A neutral fluorine monovacancy in Fr$_{3}$MnF$_{5}$ (space group I4/mcm, #140) (in the fluorine-rich limit) was studied in ML-r2SCAN+U, where its formation energy E$_{f}$ equals 5.73 eV.

Within ML-r2SCAN+rVV10, HfO2–Ta2O5–SiO2–Al2O3 glass (51.9 mol% HfO2, 20.3 mol% Ta2O5, 21.5 mol% SiO2, 6.3 mol% Al2O3) (remark: a learned potential made the glass) is found to have a mass density (ρ) of 7.05 g/cm^3.

amorphous S13Si6Te50As31 was studied in ML-DFT-HSE06 (remark: a learned potential made the glass), where its estimated energy gap excluding band tails equals 1.54 eV.

Ce6Co2Bi (space group Immm) was studied in ML-DFT-r2SCAN, where its formation energy from the elements equals -0.24 eV atom⁻¹.

Within ML-PBEsol + SOC, GdAu (space group Cmcm, #63) is found to have a ρ(300 K) of 39.0 micro-ohm cm.

Within ML-DD-RSH-CAM, W on Sb's site in CdGaSbSe (space group R3m) (remark: further charges may be stable) is found to have a transition level ε(0/−) measured from the VBM of 0.49 eV.

Ca$_{7}$Mg$_{3}$Ta$_{14}$Mo$_{14}$Rh$_{5}$ (space group R$\bar{3}$m, #166) was studied in ML-DFT-r2SCAN, where its plasma frequency equals 2.54 eV.

The (10-1) surface of TcGe2 (space group C2/m) was studied in ML-DFT-r2SCAN, where its E$_{vac}$ − E$_{F}$ equals 4.63 eV.

Sc$_{2}$Na$_{2}$O$_{7}$ (space group P$\bar{1}$, #2) was studied in ML-r2SCAN+U and HSE06, where its static relative permittivity equals 9.9.

Within ML-DFT-r2SCAN, Hf2Mg2Al10Ni7Rh3 (space group C2) is found to have a bulk modulus B of 152 GPa.

Y$_{2}$Ni$_{2}$Al (space group Immm, #71) was studied in ML-r2SCAN, from the Fermi surface, where its direction-averaged plasma frequency equals 3.90 eV.

Within ML-r2SCAN+rVV10 with HSE06 band edges, Pm-3n Nb3Au(111) on I41/a SrWO4(001) (remark: this method failed a lab check) is found to have a barrier height Φ$_{Bn}$ of 1.02 eV.

Within an ML model of a dielectric-dependent hybrid + SOC, KTa0.75Nb0.25O3/Ba0.5Pb0.5SnO3 on BiInO3(001) (remark: this method failed a lab check) is found to have a valence band offset of KTa$_{0.75}$Nb$_{0.25}$O$_{3}$ with respect to Ba$_{0.5}$Pb$_{0.5}$SnO$_{3}$ of 0.12 eV.

Within ML-DFT-r2SCAN, La3S4 on ZnS(001) is found to have an interface energy of 0.10 J/m2.

Within ML-DFT-r2SCAN, KAs$_{3}$H$_{2}$O$_{7}$ (space group Pm, #6) is found to have an electronic dielectric permittivity ε$_{el}$ (r2SCAN meta-GGA) of 2.94.

Within ML-DFT-r2SCAN, amorphous Al$_{2}$O$_{3}$ with a FeHf overlayer (remark: a learned potential made the glass; this method failed a lab check) is found to have an effective work function of 3.66 eV.